Estimates, from a fitted model

Columns: ML-estimated forbidden gap [electron volts]; ML-estimated dielectric constant
CaHo2SeO6: 4.61, 11.6
Nd2Rb2Sb2S9: 2.13, 15.4
RbCoI3 (P63/mmc): 2.11, 7.0
C3H7O7B: 5.68, 3.60
As0.3B0.7Se: 1.94, 9.1
BaHgGeS4: 3.12, 11.8
BaFe2S2.06Se0.94: 0.23, 16.1
Tm0.08Er1.92TeS2: 2.12, 14.6
Ag2WS0.1O3.9 (Fd-3m, no. 227): 3.15, 9.6
CsRb2SbS4: 2.92, 7.7
NaLiMnO2: 3.28, 12.9
CdIn4Sb4Se: 0.33, 15.8
CsNdCdSe3: 2.49, 11.7
GeTe0.7Se0.3: 0.63, 98
NaSb0.2Bi0.8Te2: 0.22, 54
Ag0.49Li0.01SiPb1.75Se4: 1.44, 37.6
SnBiO2I: 1.82, 35.9
Ba2B3.88H2N0.12O9: 5.39, 7.8
Sr0.85Ba0.15In2O4: 3.64, 14.5
CsPb0.11Sn0.89I3: 1.27, 31.0
Na2In3AgSe6: 1.81, 14.1
Co2.8Rh0.2O4: 1.35, 11.8
cadmium germanium nitride: 2.24, 11.1
Ru0.05Sb1.95O3 (Pnma): 2.41, 16.2
K3Nb2TeS11: 1.98, 10.3
Yb2Ir5O13: 0.76, 15.6
HZnN: 3.06, 7.4
Y0.15Gd1.85NCl3 (Pbcn, no. 60): 4.01, 11.9
CeBe3P3: 0.44, 20.8
CeSi4Mn2O12: 3.37, 9.0
indium selenide chloride (Pnma, no. 62): 2.65, 11.1
MnSr(CN2)2: 3.11, 9.4